Machine-learning estimates, not calculations

Within estimated HSE06 hybrid DFT, Cl migration by the interstitial mechanism in MgO [Fm-3m] (rock-salt, charge -1) is found to have a migration barrier of 1.03 eV.

Within ML-HSE06 hybrid DFT, a defect pair of carbon substituting for gallium and the gallium self-interstitial in GaN is found to have a pairing energy ((C<sub>Ga</sub>–Ga<sub>i</sub>)<sup>4+</sup> from C<sub>Ga</sub><sup>1+</sup> + Ga<sub>i</sub><sup>3+</sup>, isolated defects minus complex) of 1.16 eV.

Interstitial Cr next to interstitial F in monoclinic HfO2 [P21/c] was studied in surrogate HSE06 hybrid DFT, where its pairing energy ((Cr<sub>i</sub>–F<sub>i</sub>)<sup>2+</sup> from Cr<sub>i</sub><sup>3+</sup> + F<sub>i</sub><sup>1-</sup>, isolated defects minus complex) equals 1.09 eV.

A defect pair of indium substituting for aluminum and nitrogen substituting for oxygen in alpha-Al<sub>2</sub>O<sub>3</sub> [R-3c] was studied in surrogate HSE06 hybrid DFT, where its pairing energy ((In<sub>Al</sub>–N<sub>O</sub>)<sup>4+</sup> from In<sub>Al</sub><sup>1+</sup> + N<sub>O</sub><sup>3+</sup>, isolated defects minus complex) equals 0.35 eV.